# Estimates from a network trained on simulations for possibly hypothetical materials (not first-principles results)

Sc5Se6Te2 (space group P21), (100) surface | ML-r²SCAN | work function Φ: 5.6 eV